At the ML-r²SCAN level, Mn5Ge3 (I4/mcm) shows a sunlight absorbed by an opaque piece of 44.1 %.
According to ML-r²SCAN+rVV10 shifted to the HSE06 gap, Pr2Te2BrCl (Cm) has an onset of direct absorption at 10 per μm of 2.69 eV.
According to ML-r²SCAN+rVV10, the WC-terminated W2C(110) (ζ-Fe2N structure)/Mo(110) interface (remark: this method failed a lab check) has a contact angle of 62 degrees.
According to ML-r²SCAN, In3AgCa2 (P4/mmm) has an interband ε2 (2 eV) of 14.1.
At the ML-r²SCAN level, BaSi4Ga2 (P4_2/mnm) shows an interband ε2 (5 eV) of 7.94.
At the ML-r²SCAN shifted to the HSE06 gap level, GdBiNb2O8 (I-4m2) shows an onset of direct absorption at 10 per μm of 5.28 eV.
At the ML-r²SCAN level, Ti3Sn2GeIr3 (P2/m) shows a volume of 17.2 Å³/atom.
According to ML-HSE06, Ra2Pd3O8 (C2/m) has an estimated least direct gap of 2.45 eV.